# ML estimates for possibly hypothetical materials

With ML-r²SCAN with HSE06's shift, we obtain for non-crystalline Y0.95Ta0.05O0.81N0.49 (remark: a learned potential made the glass; this method failed a lab check) an estimated Tauc band gap of 3.17 eV. Calculations on non-crystalline Al2O3-doped SiO2 (1.5 mol% Al2O3) with ML-r²SCAN with HSE06's shift (remark: a learned potential made the glass; this method failed a lab check) yield an estimated Tauc band gap of 7.89 eV. Calculations on non-crystalline In2O3-SnO2-GeO2-WO3 (molar ratio 46:23.4:19:11.7) with ML-r²SCAN with HSE06's shift (remark: a learned potential made the glass; this method failed a lab check) yield an estimated Tauc band gap of 2.83 eV. Calculations on non-crystalline Se47As46Ge7 with ML-r²SCAN with HSE06's shift (remark: a learned potential made the glass; this method failed a lab check) yield an estimated Tauc band gap of 1.41 eV.